Estimated by a model fitted to DFT

Q: What does surrogate HSE06 give for the nearest-neighbour configuration of Se substituting for O and the Ta_Hf substitutional defect in monoclinic HfO2 (P21/c)?
A: The complex binding energy for total charge -2 is 0.71 eV.